Estimated by a model fitted to DFT

We ran estimated HSE06 on a complex of La substituting for Si and S in place of one Si atom in diamond cubic Si (Fd-3m) and found that its reaction energy gain for La_Si(-1) + S_Si(+1) → La_Si–S_Si(0) is 1.8 eV.
We ran ML-HSE06 on B on Al's site next to Fe on Al's site in wurtzite AlN and found that its binding energy (positive if they attract) (Fermi level at mid-gap) is 0.15 eV.
We ran surrogate HSE06 on a nearest-neighbor pair of interstitial O and substitutional Li on the Al sublattice in θ-Al2O3 (C2/m) (remark: shallow levels aren't counted) and found that its transition level above valence band (0/-1) is 1.95 eV.
When an O vacancy paired with a Cu interstitial in alpha-quartz SiO2 is calculated with surrogate HSE06, the pair binding energy for a Fermi level at the conduction band's bottom is 0.86 eV.
We ran ML-predicted r2SCAN on Sr migration by the interstitial mechanism in ZnO (P63mc) (wurtzite, charge +2) and found that its hopping barrier for long-range diffusion is 0.66 eV.
When interstitially diffusing Sc carrying total charge +3 in diamond is calculated with ML-predicted r2SCAN, the migration barrier is 2.33 eV.
We ran ML-estimated HSE06 on chlorine on the silicon site next to interstitial hydrogen in 4H-SiC (remark: shallow levels aren't counted) and found that its 0/-1 level below the conduction band minimum is 0.55 eV.
When the 1NN complex of Fe on the Ga sublattice with Re on the Ga sublattice in β-Ga2O3 is calculated with ML-estimated HSE06, the binding energy associated with Fe_Ga(-1) + Re_Ga(0) → Fe_Ga–Re_Ga(-1) is 0.19 eV.
We ran estimated HSE06 on As on Hf's site next to Zr on Hf's site in o-HfO2 (Pca21) and found that its energy gain upon As_Hf(-3) + Zr_Hf(0) → As_Hf–Zr_Hf(-3) is 0.15 eV.
We ran ML-estimated HSE06 on Hf on Zr's site next to interstitial Cu in monoclinic ZrO2 (P21/c) and found that its binding energy for Hf_Zr(0) + Cu_i(+1) → Hf_Zr–Cu_i(+1) is 0.02 eV.
When the Cl_N-H_i pair in h-BN (P63/mmc) is calculated with ML-HSE06 (remark: shallow levels aren't counted), the +1/-1 transition level relative to the CBM (downward) is 0.34 eV.
We ran ML-HSE06 on Mn on In's site next to interstitial O in c-In2O3 and found that its binding energy associated with Mn_In(+1) + O_i(+1) → Mn_In–O_i(+2) is 0.31 eV.
When a nearest-neighbor pair of silicon replacing a gallium atom and selenium in place of one nitrogen atom in wurtzite GaN is calculated with ML-HSE06, the binding energy of the complex formed via Se_N(+1) + Si_Ga(+1) → Se_N–Si_Ga(+2) is -0.77 eV.
We ran ML-HSE06 on a complex of a Te_P substitution and tellurium substituting for phosphorus in zinc-blende GaP and found that its binding energy evaluated at mid-gap is -0.41 eV.
When P at a site normally held by Zr and substitutional Y on the Zr site side by side in HfZrO4 (Pc) (an ordered alloy) is calculated with ML-HSE06 (remark: shallow levels aren't counted), the -2/-4 level, VBM-referenced is 5.07 eV.
When Te at a Ge site paired with a Mn interstitial in diamond-cubic Ge is calculated with surrogate HSE06, the binding energy (positive if they attract) (Te_Ge(+2) + Mn_i(+1) → Te_Ge–Mn_i(+3)) is -0.34 eV.
We ran ML-HSE06 on a nearest-neighbor pair of substitutional O on the P sublattice and As at an In site in zinc-blende InP and found that its fixed-charge binding energy (q = -1) is 1.22 eV.
We ran ML-estimated HSE06 on Cd on Si's site next to P on N's site in beta-Si3N4 (P63/m) and found that its complex binding energy for total charge +2 is 4.54 eV.
We ran ML-predicted HSE06 on a Cu atom occupying a Si site paired with a K atom at an interstitial site in sinoite (Si2N2O) (remark: shallow levels aren't counted) and found that its transition level above valence band (0/-1) is 1.81 eV.
We ran surrogate HSE06 on fluorine on the tellurium site next to lithium substituting for zinc in zinc-blende ZnTe and found that its binding energy (positive if they attract) (between neutral defects) is 2.8 eV.
We ran estimated HSE06 on the nearest-neighbour configuration of Be at an interstitial site and interstitial F in molybdenite (MoS2) (P63/mmc) and found that its E_B (neutral) is 1.9 eV.
We ran ML-r2SCAN on F on O moving with a neighbouring V_O, q = +1 in TiO2 (I41/amd) (anatase) and found that its migration barrier is 2.23 eV.
When a vacancy of La next to interstitial Cr in rhombohedral perovskite LaAlO3 is calculated with ML-estimated HSE06 (remark: shallow levels aren't counted), the 0/-1 level relative to the VBM is 2.6 eV.
When a nearest-neighbor pair of tungsten on the zirconium site and aluminum in place of one silicon atom in zircon-type ZrSiO4 is calculated with surrogate HSE06 (remark: shallow levels aren't counted), the (-1/-2) level measured from the valence band maximum is 5.93 eV.
We ran ML-predicted r2SCAN on B_Nb–V_Nb pair in Nb (Im-3m) (bcc) and found that its diffusion barrier is 1.17 eV.
We ran ML-HSE06 on the Be_Y-Ni_Y complex in cubic Y2O3 and found that its pair binding energy for a Fermi level at the conduction band's bottom is -0.31 eV.